Machine-learning estimates, not calculations

At the ML-r2SCAN+rVV10 level, B1 NdTe(100) grown on rhombohedral Ti8C5(0001) shows a work of interfacial separation of 2.12 J m-2. According to ML-r2SCAN+rVV10, cubic ZrRh3(100) grown on rhombohedral Bi4Te3(10-11) (remark: this method failed a lab check: work of separation) has a work of interfacial separation of 2.81 J m-2. According to ML-r2SCAN+rVV10, hexagonal GaN(11-20) grown on rhombohedral Al6Ge5(10-11) has a work of interfacial separation of 2.23 J m-2. According to ML-r2SCAN+rVV10, CrSi2-type TaGe2(0001) grown on cubic YZn(111) has a work of interfacial separation of 2.83 J m-2. According to ML-r2SCAN+rVV10, cubic LaMg(110) grown on face-centered cubic Al(111) has a work of interfacial separation of 2.06 J m-2. According to ML-r2SCAN+rVV10, cubic BaNbO3(100) grown on monoclinic TaSb2(20-1) has a work of interfacial separation of 1.33 J m-2. According to ML-r2SCAN+rVV10, cubic BaMoO3(111) grown on hexagonal Ti(0001) has a work of interfacial separation of 2.98 J m-2. According to ML-r2SCAN+rVV10, hexagonal Zr(10-11) grown on orthorhombic RuB2(001) has a work of interfacial separation of 5.12 J m-2. According to ML-r2SCAN+rVV10, cubic Nb3Sn(100) grown on orthorhombic MoO3(100) (remark: this method failed a lab check: work of separation) has a work of interfacial separation of 3.23 J m-2. At the ML-r2SCAN+rVV10 level, hexagonal Hf3Al3C5(0001) grown on simple cubic Po(100) shows a work of interfacial separation of 2.05 J m-2. At the ML-r2SCAN+rVV10 level, I4/mmm Gd2BiO2(101) on I4/mmm TiAl3(001) shows a work of interfacial separation of 1.76 J m-2. At the ML-r2SCAN+rVV10 level, orthorhombic Pd7Se4(010) grown on orthorhombic IrGe(001) shows a work of interfacial separation of 2.54 J m-2. According to ML-r2SCAN+rVV10, ε-Ni3N(0001) grown on cubic V3Sb(111) has a work of interfacial separation of 4.48 J m-2. According to ML-r2SCAN+rVV10, P6/mmm SrAg5(11-21) on Cmcm YSi(001) has a work of interfacial separation of 1.75 J m-2. According to ML-r2SCAN+rVV10, hexagonal Ru7B3(0001) grown on cubic Cs2SnCl6(111) (remark: this method failed a lab check: work of separation) has a work of interfacial separation of 1.42 J m-2. According to ML-r2SCAN+rVV10, cubic LaS(100) grown on 1T-PtTe2(0001) has a work of interfacial separation of 1.07 J m-2. At the ML-r2SCAN+rVV10 level, tetragonal ZnF2(101) grown on cubic Rb2S(111) shows a work of interfacial separation of 0.39 J m-2. According to ML-r2SCAN+rVV10, L12 VRh3(110) grown on tetragonal TiH2(112) has a work of interfacial separation of 3.39 J m-2. According to ML-r2SCAN+rVV10, tetragonal MoSi2(001) grown on cubic InSb(110) (remark: this method failed a lab check: work of separation) has a work of interfacial separation of 1.2 J m-2. At the ML-r2SCAN+rVV10 level, P6/mmm ThNi2(0001) on Fm-3m Fe3Al(111) shows a work of interfacial separation of 5.01 J m-2. At the ML-r2SCAN+rVV10 level, orthorhombic Y3Ge5(001) grown on cubic YPd3(100) shows a work of interfacial separation of 3.88 J m-2. At the ML-r2SCAN+rVV10 level, hexagonal Hf2S(10-12) grown on cubic CoSi2(111) shows a work of interfacial separation of 3.65 J m-2. At the ML-r2SCAN+rVV10 level, monoclinic TaSe3(001) grown on cubic BaS(100) (remark: this method failed a lab check: work of separation) shows a work of interfacial separation of 0.45 J m-2. According to ML-r2SCAN+rVV10, hexagonal close-packed Os(0001) grown on trigonal SiO2(10-11) (remark: this method failed a lab check: work of separation) has a work of interfacial separation of 2.55 J m-2. According to ML-r2SCAN+rVV10, tetragonal Hf3Te2(001) grown on cubic Fe4N(100) has a work of interfacial separation of 1.99 J m-2. According to ML-r2SCAN+rVV10, rhombohedral B(10-11) grown on cubic BaF2(111) has a work of interfacial separation of 1.62 J m-2. According to ML-r2SCAN+rVV10, Im-3m W(111) on R-3m SnSb2Te4(0001) (remark: this method failed a lab check: work of separation) has a work of interfacial separation of 2.21 J m-2. According to ML-r2SCAN+rVV10, monoclinic InGa3N4(010) [wurtzite (11-20)] grown on tetragonal ZnGeAs2(100) has a work of interfacial separation of 1.49 J m-2. At the ML-r2SCAN+rVV10 level, CsCl-type YbPd(111) grown on tetragonal PbTiO3(100) (remark: this method failed a lab check: work of separation) shows a work of interfacial separation of 2 J m-2. At the ML-r2SCAN+rVV10 level, orthorhombic Pd2B(101) grown on B2 TmTl(110) shows a work of interfacial separation of 2.99 J m-2. According to ML-r2SCAN+rVV10, cubic ErSb(100) grown on cubic MgTe2(100) (remark: this method failed a lab check: work of separation) has a work of interfacial separation of 0.56 J m-2. According to ML-r2SCAN+rVV10, hexagonal Ru(10-10) grown on cubic ScAl3(110) has a work of interfacial separation of 4.09 J m-2.